Rough figures, taken from calculations and perturbed at random.

In this work, the segregation energy per defect for a Σ = 11 (113) CSL boundary in iridium with one O atom in each of voids 1 and 2 at the approximate LDA (VASP, on a learned potential's structure, mesh ang: 32) level is -1.49 eV.
In the approximate DFT-r2SCAN description of the V$_{Si}$–Sc$_{Si}$ complex in 4H-silicon carbide (P6$_{3}$mc, no. 186) (remark: Sc_Si–v_Si(0) can rearrange into a lower defect; the host may rearrange around Sc_Si–v_Si(0); Sc_Si–v_Si can rearrange into a lower defect; v_Si can rearrange into a lower defect), the complex binding energy (positive if bound) for Sc$_{Si}$[0] + V$_{Si}$[0] → (Sc$_{Si}$-V$_{Si}$)[0] is 0.22 eV.
The predicted upper-bound migration barrier for 3D percolation for diffusion of the Sc$_{Hf}$-V$_{Hf}$ complex in polar orthorhombic hafnia (Pca2$_{1}$, no. 29, q=-5) (remark: The guest and the vacancy have formal charges of one sign, so they may repel, and be kept together only by the definition; The r2SCAN search in 96 sites also met a path whose top is at only about 2.2 eV), using approximate DFT-r2SCAN, is about 3.7 eV.
When Al migration by the vacancy mechanism in ZnSe (F-43m, zinc-blende, on Zn's site, paired with a vacancy of Zn, charge -1) is treated with approximate DFT-r2SCAN, the highest TS energy among impurity hops is about 1.60 eV.
At the approximate DFT-HSE06 level, the metastable E$_{CBM}$ - E(3+/2+) for the F$_{i}$–N$_{O}$ complex in bixbyite indium(III) oxide (Ia-3, no. 206) (remark: N_O–F_i(+3) can rearrange into a lower defect; N_O–F_i(+3) is lower with its parts further apart; N_O–F_i(+2) may not be converged; N_O–F_i can rearrange into a lower defect) is about 1.51 eV.
The approximate DFT-HSE06 E$_{m}$ (3D) for vanadium migration by the interstitial mechanism in In2O3 (Ia-3, bixbyite, charge +3, unpaired electrons: 2) is 1.40 eV.
For the Mn$_{Ga}$–Ca$_{Ga}$ complex in wurtzite gallium nitride (P6$_{3}$mc, no. 186), the complex binding energy (positive if bound) for Ca$_{Ga}$[-] + Mn$_{Ga}$[0] → (Ca$_{Ga}$-Mn$_{Ga}$)[-] at the approximate DFT-HSE06 level of theory is about 0.16 eV.
For zirconium disulfide (0001) (P-3m1) deposited on hafnium triselenide (001) (P2$_{1}$/m), the conduction band offset ΔE$_{c}$ (positive if lower in HfSe$_{3}$) at the approximate r2SCAN+rVV10 with HSE06 band edges level of theory is -0.17 eV.
The approximate DFT-HSE06 metastable E$_{CBM}$ - E(3+/2+) for the F$_{O}$–C$_{O}$ complex in monoclinic HZO (Pc, no. 7, an ordered alloy) is 2.84 eV.
The approximate r2SCAN+rVV10 result for the interfacial work of separation of a film of Ta$_{6}$S(001) (C2/c) on copper dialuminide (211) (I4/mcm) is about 4.79 J/m2.
For gallium oxide (100) (C2/m) deposited on lead zirconate (001) (Pbam), the approximate r2SCAN+rVV10 with HSE06 band edges valence band offset ΔE$_{v}$ (positive if lower in PbZrO$_{3}$) is about -1.31 eV.
Applied to the H$_{i}$–N$_{O}$ complex in rutile germania (P4$_{2}$/mnm, no. 136) (remark: N_O–H_i(+4) may not be converged), approximate PBE0 gives the E(4+/+) - E$_{VBM}$ as 0.41 eV.
Estimated valence band offset ΔE$_{v}$ (positive if lower in PtS) for cesium tellurium bromide (100) (Fm-3m) deposited on platinum(II) sulfide (101) (P4$_{2}$/mmc) (approximate r2SCAN+rVV10 with HSE06 band edges): -1.31 eV.
Note on diffusion of the Mn$_{Au}$-V$_{Au}$ complex in fcc gold (Fm-3m, no. 225): energy of vacancy formation with approximate DFT-r2SCAN is about 0.22 eV.
For the lowest calculated energy vs. the NN pair (charge +1, separation 4.02 Å) of F on O's site next to Zr on Hf's site in HfO2 (Pca21), approximate DFT-r2SCAN yields 0.07 eV.
The table lists the approximate DFT-r2SCAN ΔG$_{seg}$ at grain boundaries for the Mo host with Re solute at T = 600 K as -0.47 eV.
For the segregation energy per defect of a Σ = 5 (210) CSL boundary in Mo containing two vacancies, one each at the spacious site and the tight site, approximate LDA (VASP, on a learned potential's structure, relaxed ang: 5) yields about -3.1 eV.
The table lists the approximate r2SCAN+rVV10 with HSE06 band edges valence band offset ΔE$_{v}$ (positive if lower in BiOCl) for BiOCl on GaS (remark: this method failed a lab check: barrier for holes) as about 1.24 eV.
